Machine-learning estimates, not calculations

formula	functional	remark	result
TaRu(101) grown on Bi2Te2Se(0001)	estimated r²SCAN+rVV10	this method failed a lab check: work of separation	interface separation energy 1.51 J m⁻²
Cu(110) grown on HoTl(110)	estimated r²SCAN+rVV10	-	interface separation energy 2.72 J m⁻²
Cu(100) grown on Ti2Se(110)	estimated r²SCAN+rVV10	-	interface separation energy 2.8 J m⁻²
Ru(0001) grown on Zn2PN3(100)	estimated r²SCAN+rVV10	this method failed a lab check: work of separation	interface separation energy 1.88 J m⁻²
AlSb(110) grown on CsBr(100)	estimated r²SCAN+rVV10	-	interface separation energy 0.55 J m⁻²
C2 Ni5Ge3(100) on Fm-3m NaCl(110)	estimated r²SCAN+rVV10	this method failed a lab check: work of separation	interface separation energy 0.72 J m⁻²
ZrC(100) grown on ScSe(100)	estimated r²SCAN+rVV10	-	interface separation energy 1.2 J m⁻²
orthorhombic SrZrO3(001) grown on ZnSe(110)	estimated r²SCAN+rVV10	-	interface separation energy 1.04 J m⁻²
BaSnF6(10-10) grown on Sr3BiN(100)	estimated r²SCAN+rVV10	-	interface separation energy 1.19 J m⁻²
Li2Se(110) grown on Y2Ti2O7(110)	estimated r²SCAN+rVV10	-	interface separation energy 0.63 J m⁻²
Pna21 CdP2(100) on P42/mnm GeO2(100)	estimated r²SCAN+rVV10	-	interface separation energy 0.41 J m⁻²
Pd(001) on top of NbB(010)	estimated r²SCAN+rVV10	this method has passed no lab check, and failed one on pairs that react	work of interfacial separation per unit area 4.85 J m⁻²
La(001) on top of W2B(101)	estimated r²SCAN+rVV10	this method has passed no lab check, and failed one on pairs that react	work of interfacial separation per unit area 3.4 J m⁻²
I41md NbP(001) on Fm-3m SrO(100)	estimated r²SCAN+rVV10	this method failed a lab check: work of separation	interface separation energy 1.13 J m⁻²
Co2Si(100) grown on PbF2(111)	estimated r²SCAN+rVV10	this method failed a lab check: work of separation	interface separation energy 1.08 J m⁻²
Ce(001) on top of K-terminated KMgF3(001)	estimated r²SCAN+rVV10	this method failed a lab check: a work of adhesion's change between two substrates	work of interfacial separation per unit area 0.47 J m⁻²